Surrogate-model predictions for real and hypothetical materials.

With ML-r2SCAN, we obtain for PtIr2Bi6 (P-1) a modulus of rigidity (G) of 26.9 GPa.